ML-HSE06 predicts that the (10-16) surface plane of FeErO3 (P63/mmc) (from the bulk band edges) (remark: 4f levels left out) has a VBM depth below vacuum of 6.5 eV. ML-HSE06 gives the (001) surface plane of SrCrF5 (P212121) (from the bulk band edges) a VBM depth below vacuum of 7.8 eV. ML-r2SCAN predicts that the (001) surface of Sr2Al2TiO7 (P-421m) (from the bulk band edges) has a VBM depth below vacuum of 3.6 eV. ML-r2SCAN gives the (011) surface of K2Ga2O(BO3)2 (P21/c) (from the bulk band edges) a VBM depth below vacuum of 6.2 eV. ML-HSE06 predicts that the (111) surface plane of LiNbTcBi (F-43m) (from the bulk band edges) has a VBM depth below vacuum of 3.5 eV. ML-HSE06 predicts that the (011) surface plane of BaIrCl4 (P21/c) (from the bulk band edges) has a VBM depth below vacuum of 6.3 eV. ML-HSE06 gives the (010) surface plane of Hg2CdSeS2 (Cmc21) (from the bulk band edges) a VBM depth below vacuum of 6.1 eV. ML-HSE06 gives the (010) surface plane of Ba5B4Te4S7 (Imm2) (from the bulk band edges) a VBM depth below vacuum of 5.2 eV.